Predictions of a model fitted to DFT for possibly hypothetical materials:

| Formula | Space group | Theory | Remark | Predicted band gap [eV] |
|---|---|---|---|---|
| PrRhGe | Pnma | ML-r2SCAN | 4f levels left out | 0.00 |